Machine-learning estimates, not calculations

Q: What does ML-predicted r²SCAN+rVV10 give for Cu3NbSe4(110)/CaHCl(001)?
A: The work of separation is 0.3 J/m².

Task: estimate the ML-predicted r²SCAN+rVV10 result for Pnma PtSi(101) on P4/mmm MnAl(001).
Answer: work of separation 3.4 J/m²